ML-RPBE gives Au2AgCu (101) (space group P4/mmm, #123) a *COOH adsorption energy ΔE from RPBE of 0.1 eV.
ML-r2SCAN predicts that Fe3Pt2 (0001) (space group R-3m, #166) has an Ead of O using r²SCAN of 1.9 eV.
ML-RPBE predicts that Ga4Ni (121) (space group I4/m, #87) has an Ead of O using RPBE of 0.2 eV.
an ML model of the study of adsorption in HSE06 (starting from r2SCAN's structures) predicts that AlScFe4 (110) (space group Amm2, #38) has a CO adsorption energy (HSE06) of -2.2 eV.